Estimates from a network trained on simulations for materials that may not exist (not simulated directly).

ML-r2SCAN with HSE06 band edges run on Ca₂ThSi₈O₂₀ (space group I422), point defect Ca_Th, under the most favorable growth conditions for the defect (remark: further charges may be stable) finished: formation energy ΔEf with the Fermi level at the center of the bandgap = 1.35 eV
an ML model of a learned potential run on a-Ta₂O₅-SiO₂-La₂O₃ (32.8 mol% Ta₂O₅ and 19.8 mol% La₂O₃, balance SiO₂) finished: mass density = 5.71 g/cm³